Estimated by a model fitted to DFT

We ran ML-estimated HSE06 on the Bi_C-Co_i complex in cubic diamond (C) and found that its energy released by the reaction Bi_C(0) + Co_i(+1) → Bi_C–Co_i(+1) is 0.58 eV. When the Sn-on-Mg substitution immediately neighbouring the C_Mg substitutional defect in MgO (space group Fm-3m) is calculated with ML-predicted HSE06, the binding energy (positive if they attract) (C_Mg(-2) + Sn_Mg(0) → C_Mg–Sn_Mg(-2)) is 2.74 eV. We ran ML-predicted HSE06 on a substitutional aluminum atom complexed with vanadium at an interstitial site in elemental silicon and found that its association energy (> 0 is attractive) for Al_Si (q = -1) + vanadium_i (q = +2) → (Al_Si–vanadium_i) (q = +1) is 1.17 eV. When vanadium at an interstitial site adjacent to iron on the silicon site in α-quartz SiO2 (space group No. 154) is calculated with ML-hybrid DFT (HSE06), the binding energy E_b (positive = bound) for (Fe_Si–vanadium_i)[1+] from Fe_Si[1-] + vanadium_i[2+] is 3.04 eV. We ran ML-predicted HSE06 on the 1NN complex of the Lu_Ca substitutional defect with Ta on the Ca sublattice in fluorite CaF2 and found that its energy released by the reaction Lu_Ca(+1) + Ta_Ca(+3) → Lu_Ca–Ta_Ca(+4) is -0.9 eV. When a Mo atom occupying a Ti site paired with a vacant Ti site in rutile TiO2 is calculated with surrogate HSE06, the pair binding energy at total charge -2 is 0.74 eV. When one H atom in an interstitial position adjacent to Ba at a site normally held by Zr in monoclinic ZrO2 is calculated with surrogate HSE06, the charge-neutral pair binding energy is 3.84 eV. We ran ML-predicted HSE06 on Cu at a site normally held by Zn adjacent to the Cr_i defect in B4 ZnO and found that its binding energy, neutral complex from neutral partners is 1.14 eV. When the nearest-neighbour pair of Sn substituting for Si and N substituting for C in 4H-SiC is calculated with ML-predicted HSE06, the binding energy (positive if they attract) (N_C(+1) + Sn_Si(0) → N_C–Sn_Si(+1)) is 0.15 eV. We ran estimated HSE06 on the Cu_i-F_i pair in HfZrO4 (space group Pc) (an ordered alloy) and found that its binding energy (positive if they attract) (Cu_i(-1) + F_i(-1) → Cu_i–F_i(-2)) is 0.36 eV. When a complex of fluorine in place of one phosphorus atom and interstitial hydrogen in 3C-GaP is calculated with ML-HSE06, the E_B (neutral) is 2.15 eV. When one Ag atom in place of a host Ce atom immediately neighbouring substitutional Sn on the Ce site in ceria (CeO2) is calculated with estimated HSE06, the binding energy of the pair in charge state -2 is 0.4 eV. When a single Cr interstitial and Zn occupying one Ga site on neighbouring sites in alpha-GaN is calculated with estimated HSE06, the complex binding energy with E_F at the valence band's top is 1.77 eV. We ran ML-predicted HSE06 on F substituting for O directly beside Ta substituting for Al in α-Al2O3 and found that its reaction energy gain for F_O(+1) + Ta_Al(+1) → F_O–Ta_Al(+2) is -0.42 eV. We ran surrogate HSE06 on F at an O site paired with an In atom occupying a Sr site in tetragonal SrTiO3 and found that its binding energy for all-neutral constituents is -0.06 eV. We ran surrogate HSE06 on the C_O-F_i complex in β-Ga2O3 and found that its binding energy (positive if they attract) (C_O(+4) + F_i(-1) → C_O–F_i(+3)) is 1.97 eV. When the Re_Si-Y_Si complex in zircon-type HfSiO4 is calculated with ML-estimated HSE06, the binding energy (positive if they attract) (Re_Si(-3) + Y_Si(-1) → Re_Si–Y_Si(-4)) is -0.65 eV. When silicon substituting for yttrium next to a lithium interstitial in bixbyite Y2O3 is calculated with estimated HSE06, the pair binding energy (Si_Y(-2) + Li_i(-1) → Si_Y–Li_i(-3)) is 1.44 eV. When the Mg-on-Zn substitution immediately neighbouring Mg occupying one Zn site in cubic ZnS is calculated with estimated HSE06, the equilibrium binding energy at the valence band's top is 0.04 eV. We ran ML-predicted HSE06 on B on the Ge site next to a Cr interstitial in germanium and found that its pair binding energy at total charge +1 is 0.63 eV. When S occupying one O site paired with the Ga-on-Si substitution at nearest-neighbour distance in sinoite (Si2N2O) is calculated with surrogate HSE06, the binding energy of the -1 complex is 0.33 eV. When Lu on Hf's site next to Lu on Hf's site in polar orthorhombic HfO2 is calculated with ML-predicted HSE06, the binding energy associated with Lu_Hf(-1) + Lu_Hf(-1) → Lu_Hf–Lu_Hf(-2) is -0.15 eV. We ran surrogate HSE06 on Ge substituting for W directly beside C on the S sublattice in bulk 2H-WS2 and found that its binding energy, neutral complex from neutral partners is 0.11 eV. We ran ML-HSE06 on Zn on the Si sublattice and the Cd-on-Si substitution side by side in β-Si3N4 (space group P63/m) and found that its binding energy (positive if they attract) (Fermi level at the valence band's top) is 0.79 eV. When the As_O-Ni_Sc complex in cubic Sc2O3 (space group Ia-3) is calculated with estimated HSE06, the fixed-charge binding energy (q = +5) is 1.89 eV. We ran surrogate HSE06 on As substituting for W directly beside interstitial F in 2H-WSe2 (space group P63/mmc) and found that its binding energy (positive if they attract) (As_W(0) + F_i(-1) → As_W–F_i(-1)) is 0.02 eV. When F on O's site next to La on O's site in rhombohedral LaAlO3 (space group R-3c) is calculated with surrogate HSE06, the binding energy associated with F_O(+1) + La_O(0) + 2 e⁻ → F_O–La_O(-1) is 0.79 eV. We ran ML-HSE06 on a complex of C on the N site and Ga at a B site in cubic BN and found that its binding energy (Fermi level at the conduction band's bottom) is -0.33 eV. We ran ML-estimated HSE06 on the first-neighbour pair formed by Se occupying one As site and a single S atom replacing As in CuAu-I ordered InGaAs2 (space group P-4m2) (an ordered alloy) and found that its binding energy (positive if they attract) (S_As(+1) + Se_As(+1) → S_As–Se_As(+2)) is -0.27 eV. We ran ML-HSE06 on Mg substituting for Ga paired with P replacing an As atom in zinc-blende GaAs and found that its equilibrium binding energy at mid-gap is 0.19 eV. We ran surrogate HSE06 on Fe on Al's site next to Zn on Al's site in wurtzite AlN and found that its association energy for Fe_Al(0) + Zn_Al(0) → Fe_Al–Zn_Al(0) is 0.34 eV. When Sb occupying one In site paired with one Al atom in place of a host In atom at nearest-neighbour distance in zinc-blende InP is calculated with surrogate HSE06, the fixed-charge binding energy for Al_In(0) + Sb_In(+1) → Al_In–Sb_In(+1) is 0.02 eV.